- TiC(100) on top of LiI(110), coincidence cell 2: ML-r2SCAN+rVV10 (remark: this method failed a lab check) separation work 0.39 J m-2
- Mn3Mg10O16 in Pmmm: ML-PBEsol shear modulus μ 97 GPa